Surrogate-model predictions for materials that may not exist:

According to ML-DFT (r2SCAN), hexagonal intermetallic Pt2NbGa (P6_3/mmc) has a colour CIELAB (L*) of 77.3.

At the ML-DFT (r2SCAN) level, hexagonal intermetallic NbPdAl (P6_3/mmc) shows a colour CIELAB (L*) of 81.8.

According to ML-DFT (r2SCAN), orthorhombic intermetallic Ti6NbIn5 (Cmmm) has a colour CIELAB (L*) of 77.8.

According to ML-DFT (r2SCAN), orthorhombic intermetallic BaSc2Pd (Cmcm) has a colour CIELAB (L*) of 75.8.

According to ML-DFT (r2SCAN), SnHf5S8 (C2/m) has a colour CIELAB (L*) of 56.7.

According to ML-DFT (r2SCAN), cubic manganese calcium niobium oxide (Mn4CaNb3O12) (Im-3m) has a colour CIELAB (L*) of 47.3.

According to ML-r²SCAN+rVV10, monoclinic Mn6Cd2Sn4As7S6 (P2/c) has a colour CIELAB (L*) of 70.8.

At the ML-DFT (r2SCAN) level, orthorhombic intermetallic Mg2PdAl5 (Pbam) shows a colour CIELAB (L*) of 90.3.

According to ML-DFT (r2SCAN), Ge6CoNi (R-3m) has a colour CIELAB (L*) of 79.5.

According to ML-DFT (r2SCAN), hexagonal Ca3Ni13At2 (P6/mmm) has a colour CIELAB (L*) of 79.6.

According to ML-DFT (r2SCAN), ScHfPd6 (Fm-3m) has a colour CIELAB (L*) of 82.4.

According to ML-DFT (r2SCAN), monoclinic SrFe4PdPt4Rh (C2/m) has a colour CIELAB (L*) of 81.2.

According to ML-DFT (r2SCAN), rhombohedral TaZn2Cu3SiPt2 (R3m) has a colour CIELAB (L*) of 78.3.

According to ML-DFT (r2SCAN), rhombohedral intermetallic In4ZnAl2 (R-3m) has a colour CIELAB (L*) of 95.6.

At the ML-DFT (r2SCAN) level, tetragonal intermetallic Ti2W2Ir (I4/mmm) shows a colour CIELAB (L*) of 81.9.

At the ML-DFT (r2SCAN) level, hexagonal scandium rhodium antimonide (ScRh6Sb4) (P-6m2) shows a colour CIELAB (L*) of 76.4.

According to ML-DFT (r2SCAN), La3AlGe4Rh6 (R3m) has a colour CIELAB (L*) of 75.8.

According to ML-DFT (r2SCAN), monoclinic intermetallic Y2V3In3Au18 (C2/m) has a colour CIELAB (L*) of 81.4.

At the ML-DFT (r2SCAN) level, orthorhombic silver copper germanide (Ag2CuGe) (Pmmm) shows a colour CIELAB (L*) of 86.3.

At the ML-DFT (r2SCAN) level, orthorhombic Ba4Th14As28Pd24Rh7 (Cmm2) shows a colour CIELAB (L*) of 73.4.

According to ML-DFT (r2SCAN), LuPd2Ga (Fm-3m) has a colour CIELAB (L*) of 78.5.

At the ML-DFT (r2SCAN) level, tetragonal Sc2Se3Ru (P4/mmm) shows a colour CIELAB (L*) of 69.3.

At the ML-DFT (r2SCAN) level, Ti3Mn4Ga (P4/mmm) shows a colour CIELAB (L*) of 75.1.

At the ML-DFT (r2SCAN) level, hexagonal intermetallic Zr2Co3Sn (P6_3/mmc) shows a colour CIELAB (L*) of 79.5.

According to ML-DFT (r2SCAN), orthorhombic intermetallic Sc3AlCu2Au6 (Immm) has a colour CIELAB (L*) of 77.5.

At the ML-DFT (r2SCAN) level, Mg5Mn2Zn2In5 (P-3m1) shows a colour CIELAB (L*) of 87.9.

According to ML-DFT (r2SCAN), Ir2PtIn (P4/mmm) has a colour CIELAB (L*) of 83.4.

At the ML-DFT (r2SCAN) level, Y3Al9ZnIr6Au2 (P4/mmm) shows a colour CIELAB (L*) of 76.9.

According to ML-DFT (r2SCAN), Ba4OBiF2 (P2/m) has a colour CIELAB (L*) of 54.7.

According to ML-DFT (r2SCAN), cubic Mn (I-43m) has a colour CIELAB (L*) of 76.3.

According to ML-DFT (r2SCAN), cubic Laves phase EuPt2 has a colour CIELAB (L*) of 80.3.

At the ML-DFT (r2SCAN) level, rhombohedral chromium boride (CrB5) (R3m) shows a colour CIELAB (L*) of 71.7.